A fitted model's guesses for materials that may not exist (not first-principles results)

Calculations on the (1 0 0) surface of TlZrLaBa2Si3O12 (space group P-1, no. 2) with ML-r2SCAN+rVV10 yield a surface energy σ of 0.8 J m⁻².

Calculations on AgMg(110) on TaC(001) (rock salt structure) with ML-r2SCAN+rVV10 (remark: this method failed a lab check) yield a reversible work per unit area to separate the interface into two free surfaces of 1.6 J m⁻².

With ML-r2SCAN meta-GGA, we obtain for the Ho/GaN(0001) metal-semiconductor junction an energy per unit interface area of -3.3 J m⁻².

With ML-r2SCAN+rVV10 with HSE06 band edges, we obtain for BP(110) [F-43m] deposited on SrO2(001) [I4/mmm] a barrier height for holes going from the film to the substrate of 0.3 eV.

Calculations on MgBiY3Se3 (space group P4/mmm, no. 123) with ML-HSE06 hybrid DFT yield an estimated E_gap of 0.0 eV.

With ML-HSE06 hybrid DFT, we obtain for the point defect V(Hf) in TiHfZnO5 (space group Pmma, no. 51) (remark: further charges may be stable) a (-1/0) level relative to the valence band maximum of 1.3 eV.

Calculations on the InGaAs (In fraction 0.75)/InGaSb (In fraction 0.125) heterojunction on GaSb(001) with ML-HSE06 + spin-orbit coupling (remark: this method failed a lab check) yield a barrier height for holes going from the first layer to the second layer of -0.5 eV.

With ML-r2SCAN meta-GGA, we obtain for GaPd3 (space group I4/mmm, no. 139) an intrinsic resistivity at 300 K of 13 μΩ cm.